Estimated by a model fitted to DFT

ML-estimated HSE06 gives a vacancy left by a missing B atom adjacent to a single Cu atom replacing B in bulk hexagonal BN an energy released by the reaction Cu_B(-2) + v_B(-2) → Cu_B–v_B(-4) of -0.93 eV.